Approximate values from a learned model for possibly hypothetical materials (not simulated directly).

compound & space group & theory & remark & result \\
\hline
Er$_5$Si$_3$ deposited on boron arsenide (001) & - & ML-r2SCAN with HSE06 band edges & this method failed a lab check; 4f levels left out & Φ$_{Bn}$ 1.0 eV \\
film of GaMo on amorphous hafnium silicate & - & ML-r2SCAN meta-GGA & a learned potential made the glass & unrelaxed work of separation 0.4 J m-2 \\
amorphous SiO$_2$/HfO$_2$ stack with an oxide layer whose cations are 50% bismuth and 50% phosphorus & - & ML-r2SCAN meta-GGA & a learned potential made the glass; this method failed a lab check; the HfO2 is largely crystalline & ΔVt -0.68 V \\
Nb$_3$HC$_2$O & P$\bar{3}$m1 & ML-r2SCAN meta-GGA & - & estimated VBM–CBM gap 0.0 eV \\
lead(111) deposited on β-silicon nitride-structured silicon nitride (0001) & - & ML-r2SCAN+rVV10 with HSE06 band edges & - & Φ$_{Bn}$ 3.7 eV \\
ZnPb(BO3)2 & P21/c & ML-HSE06 hybrid DFT & - & estimated VBM–CBM gap 2.7 eV \\
MoZn$_3$ & Immm & ML-r2SCAN meta-GGA & - & ΔH$_f$ 0.0 eV per atom \\
amorphous Ge42Zn13Te20S25 & - & ML-r2SCAN meta-GGA & a learned potential made the glass & static dielectric constant ε$_0$ 22 \\